Machine-learning estimates, not calculations

Compound; Space group; Case; Method; Remark; Result
4H-SiC; P63mc; first-neighbour pair formed by the Al-on-C substitution and a single H interstitial; ML-estimated HSE06; shallow levels aren't counted; thermodynamic 0/-2 level above the valence band 2.77 eV
In0.5Ga0.5As, with In and Ga in alternate (001) planes (the real alloy is mostly random); -; Cu_i defect with a single As vacancy as its nearest neighbour; surrogate HSE06; -; neutral-state association energy 0.5 eV
InGaZnO4; P2/m; vacancy on the In sublattice adjacent to substitutional P on the Zn site, an ordered alloy; estimated HSE06; -; complex binding energy, P_Zn(+3) + v_In(-3) → P_Zn–v_In(0) 3.05 eV
Hf0.5Zr0.5O2 in hafnia's polar orthorhombic form, with Hf and Zr in alternate (001) planes; -; nearest-neighbour pair of the K_i defect and substitutional Ba on the Zr site; ML-predicted HSE06; -; binding energy when E_F lies at the host's own trapped hole's level -0.17 eV
silicon; -; O on Si's site next to interstitial Ni; estimated HSE06; shallow levels aren't counted; 0/-1 transition level relative to the CBM (downward) 0.16 eV
alpha-SnO; P4/nmm; complex of an Al_Sn substitution and As replacing an O atom; ML-HSE06; -; binding energy of the neutral pair 0.95 eV
monoclinic ZrO2; -; Si atom occupying a Zr site paired with Zn at a Zr site; ML-estimated HSE06; shallow levels aren't counted; energy of the +2/+1 transition below the conduction band bottom 4.95 eV
MgO; Fm-3m; F replacing an O atom next to Te in place of one O atom; estimated HSE06; -; binding energy of the pair in charge state +5 -1 eV
α-Al2O3; -; Ni interstitial adjacent to As substituting for O; estimated HSE06; -; binding energy of the -2 complex 0.56 eV
wurtzite AlN; -; Mo_Al-Sc_Al pair; ML-estimated HSE06; -; pair binding energy for a Fermi level at the valence band's top -0.05 eV
hafnon, HfSiO4; -; 1NN complex of one B atom in place of a host Hf atom with the P-on-Hf substitution; ML-estimated HSE06; -; binding energy (positive if they attract) (Fermi level at mid-gap) 0.97 eV
alpha-CaF2; -; substitutional N on the F sublattice next to interstitial K; ML-HSE06; shallow levels aren't counted; +2/+1 charge-state transition energy above the VBM 2.54 eV
monoclinic HfO2; P21/c; substitutional phosphorus on the hafnium sublattice paired with a hydrogen atom at an interstitial site; ML-HSE06; -; binding energy, neutral complex from neutral partners 3.48 eV
La2O3; -; Pt on interstitial sites in the +1 charge state, hexagonal; estimated r2SCAN; -; long-range migration barrier 1.16 eV
alpha-quartz SiO2; -; Sc on the Si site paired with interstitial F; ML-HSE06; shallow levels aren't counted; 0/-1 thermodynamic level (from VBM) 2.11 eV
bixbyite In2O3; Ia-3; interstitial C and a single F interstitial on neighbouring sites; ML-HSE06; shallow levels aren't counted; energy of the +2/+1 transition above the valence band top 1.65 eV
diamond; -; Se on the C sublattice next to a single S atom replacing C; ML-estimated HSE06; shallow levels aren't counted; transition level above valence band (+2/+1) 2.34 eV
hexagonal GaN; -; first-neighbour pair formed by Cd substituting for Ga and Cl at a site normally held by N; ML-predicted HSE06; -; neutral binding energy 3.79 eV
Ge; Fd-3m; migration of interstitial Au, diamond-cubic, charge +1; ML-r2SCAN; -; migration barrier 0.18 eV
fluorite CeO2; -; extra, interstitial beryllium atom beside selenium in place of one oxygen atom; estimated HSE06; shallow levels aren't counted; ε(+2/0) above the valence band maximum 3.1 eV
cuprite Cu2O; -; interstitially diffusing Ti, q = +4; ML-predicted HSE06; -; hopping barrier for long-range diffusion 1.07 eV
h-BN; P63/mmc; magnesium on the boron site beside a calcium atom occupying a boron site; estimated HSE06; shallow levels aren't counted; CBM-referenced depth of ε(0/-1) 3.05 eV
rhombohedral perovskite LaAlO3; -; Ta atom occupying a La site next to a missing La atom; surrogate HSE06; -; binding energy when E_F lies at mid-gap 1.16 eV
wurtzite ZnO; P63mc; Al at a site normally held by Zn and La on the Zn sublattice side by side; ML-estimated HSE06; -; binding energy (positive if they attract) (Fermi level at the conduction band's bottom) -0.38 eV
cubic BAs; F-43m; complex of an yttrium atom occupying a boron site and an extra, interstitial nickel atom; ML-HSE06; -; binding energy of the neutral pair 0.16 eV
alpha-quartz GeO2; P3121; Ag substituting for Ge paired with one Y atom in place of a host Ge atom at nearest-neighbour distance; surrogate HSE06; shallow levels aren't counted; transition level above valence band (-2/-3) 3.99 eV
zinc-blende AlAs; F-43m; Mo_Al-P_Al pair; estimated HSE06; shallow levels aren't counted; transition level above valence band (+1/0) 1.35 eV
zinc-blende GaAs; -; Ag_Ga-Al_Ga complex; ML-HSE06; -; binding energy (positive if they attract) (Ag_Ga(0) + Al_Ga(0) → Ag_Ga–Al_Ga(0)) 0.03 eV
zinc-blende ZnS; F-43m; phosphorus at a zinc site next to silicon in place of one zinc atom; surrogate HSE06; -; binding energy at E_F = the conduction band's bottom 0.6 eV
anatase TiO2; -; Si substituting for Ti immediately neighbouring substitutional Nb on the Ti site; ML-HSE06; shallow levels aren't counted; CBM-referenced depth of ε(+2/+1) 3.06 eV
zinc-blende GaP; -; C at an interstitial site with the Zr-on-Ga substitution as its nearest neighbour; estimated HSE06; -; binding energy for E_F pinned at the valence band's top 0.11 eV
beta-Ga2O3; C2/m; Ca_Ga-Si_Ga pair; ML-estimated HSE06; -; energy gain upon Ca_Ga(0) + Si_Ga(+1) → Ca_Ga–Si_Ga(+1) 0.33 eV